Co2Ni4Pt5Rh2 [Pm] by ML-r2SCAN meta-GGA => estimated band gap 0.00 eV